Estimates from a network trained on simulations (not calculations):

crystal	method	free energy of grain boundary segregation [eV]
Cr impurity in Ni at T = 700 K	ML-r2SCAN	-0.18